Estimates, from a fitted model

For each compound: ML-estimated volume per atom [Å³]; ML-estimated bulk modulus [GPa]; ML-estimated thermal conductivity λ [W/(m K)]
KZnAsH2O5 | 12.54 40.2 1.45
SnH6N2SOF2 | 10.51 20.9 1.04
H6C3Se2TeO3F3 | 13.17 11.8 1.11
NaMn3CrTe8 | 26.9 34.8 0.84
Li3SiCl7 (space group P21/m) | 21.7 17.9 0.98
VSnC4O4F3 | 15.78 13.2 2.07
NH2Cl3O2 | 15.79 9.3 1.46
Sb2Mo2Pb8O19 | 16.22 50 0.82